compound  space group  system  method  remark  result
rhombohedral La$_8$GeSe$_3$Y$_4$  R$\bar{3}$m  -  ML-r2SCAN+rVV10  -  elastic constant (C44) 27.4 GPa
monoclinic Mg$_2$InO$_4$  P2$_1$/m  -  ML-r2SCAN shifted to the HSE06 gap  -  efficiency of an ideal solar cell 0.5 μm thick by direct absorption 9.4 %
HfMnPt6  P4/mmm  -  ML-DFT (r2SCAN)  -  rms Fermi velocity 4.21 ×10⁵ m/s
HfPt4Zn2In  Cmmm  -  ML-DFT (r2SCAN)  -  predicted band gap with spin-orbit coupling 0.00 eV
Na3Sn5  I4/mmm  -  ML-DFT (r2SCAN)  -  reflectance (650 nm) 72.3 %
tetragonal barium bromide fluoride  P4/nmm  -  ML-r2SCAN+rVV10  -  distance to the next valence band 0.000 eV
monoclinic PmRe$_3$SeBr$_9$F  P2$_1$/m  -  ML-r2SCAN+rVV10 shifted to the HSE06 gap  -  onset of direct absorption at 1 per μm 2.13 eV
orthorhombic Mg$_3$MoN$_4$  Pmmn  -  ML-DFT (r2SCAN)  -  volume 12.5 Å³/atom
amorphous Ta50Y23Si14Co13 oxide  -  -  ML-r2SCAN+rVV10  a learned potential made the glass  mean bond length 2.039 Å
Cu24TeS32O7  P-4  -  ML-r2SCAN+rVV10  -  density 4.39 g/cm³
rhombohedral Sc$_6$SO$_{12}$  R$\bar{3}$  at 300 K  ML-DFT (r2SCAN)  -  frequency below which heat is carried (50%) 92 cm-1
orthorhombic RaTa$_2$O$_6$  Pbam  -  ML-DFT (r2SCAN)  -  hole polaron mass 6.2 m_e
triclinic AgIn$_3$As$_2$Te$_2$  P1  -  ML-DFT (r2SCAN)  -  r2SCAN gap without the coupling 0.18 eV
monoclinic Pt$_5$Pd  C2/m  -  ML-DFT (r2SCAN)  -  elastic constant (C33) 337 GPa
tetragonal Y$_5$Cu$_2$Sb  I4/mcm  -  ML-DFT (r2SCAN)  -  resistivity times mean free path along worst axis 31.1 ×10⁻¹⁶ Ω m²
triclinic LaCoNiBiB$_6$O$_{14}$  P1  -  ML-r2SCAN+U+rVV10  -  magnetisation 0.133 T
Ta2FePdGe2  I-42d  -  ML-DFT (r2SCAN)  -  universal anisotropy index 0.112
Y10Bi3As3  P-62m  -  ML-DFT (r2SCAN)  -  volume 26.5 Å³/atom
MnCu3Al4  P4/mmm  -  ML-DFT (r2SCAN)  -  cohesive energy 3.86 eV/atom
Co2HfSi  Fm-3m  -  ML-DFT (r2SCAN)  -  permittivity at 633 nm (ε1) 20.0
cubic LiMg$_3$Fe$_{60}$  Pm$\bar{3}$m  -  ML-DFT (r2SCAN)  -  vibrational free energy (600 K) -111 meV/atom
P42/mnm TaO2(100) on Fd-3m Si(110), fit 2  -  -  ML-r2SCAN+rVV10  -  interface dipole -0.54 eV
monoclinic Mo$_3$Al$_4$Ge$_2$  C2  -  ML-DFT (r2SCAN)  -  reflectance (450 nm) 42.8 %
rhombohedral Sc$_3$S$_2$  R$\bar{3}$c  -  ML-DFT (r2SCAN)  -  bulk over shear modulus 2.29